These calculated values have been blurred a little, so none is exact

3C-SiC (F-43m), boron in place of one carbon atom paired with a B_Si substitution by approximate HSE06 -> binding energy (Fermi level at the conduction band's bottom) -0.91 eV